Surrogate-model predictions

We ran ML-r2SCAN on Co in interstitial configuration, q = +1 in SiC (F-43m) (3C) and found that its activation energy for migration is 2.74 eV. We ran surrogate r2SCAN on P on Hf moving with a neighbouring V_Hf [-3] in HfO2 (monoclinic) and found that its migration barrier is 4.59 eV.